Estimates, from a fitted model

Columns: ML-estimated electron affinity [eV]; ML-estimated Debye temperature θ_D [kelvins]; ML-estimated band gap energy [eV]
cobalt chloride CoCl₃ [Pmmn, no. 59] is 5.53, 210, 2.52
Sn₀.₉₈₂₄Te₀.₉₈Se₀.₀₂ is 4.25, 200, 0.22
Zn₀.₁C₁.₉N₂ is 3.10, 590, 4.33
strontium bismuth selenide Sr₂Bi₂Se₅ is 4.00, 200, 0.83
GeO is 3.72, 380, 1.97
barium mercury sulfide BaHg₂S₃ is 3.73, 180, 2.05
cesium sodium phosphide CsNa₂P is 1.33, 190, 1.03
Zn0.83Sn1.17N2 is 4.65, 430, 1.42